ML estimates for known or invented materials (not first-principles results):

When Ti3N [P-6m2] is calculated with ML-DFT-PBEsol, the E_f is -1.03 eV atom⁻¹.
When a H interstitial defect (H_i) in InAl2P3 [Cc] is calculated with an ML model of the study of a defect (r2SCAN, against HSE06's band edges) (remark: further charges may be stable), the energy of formation of the defect with the Fermi energy at the gap centre, in the growth limit that favours it is 1.91 eV.
We ran ML-r2SCAN+rVV10 with HSE06 band edges on the KCl(110) (rock salt type)/K(110) interface and found that its barrier height ΦBn is 0.91 eV.
We ran ML-r2SCAN+rVV10 on the (100) surface of Ca6Ir5 [Imm2] and found that its vacuum work function is 2.93 eV.